Formula	Space group	Functional	Bulk modulus B [GPa]
orthorhombic cobalt zinc germanide (Co$_{6}$Zn$_{5}$Ge)	Cmmm, No. 65	ML-r²SCAN	151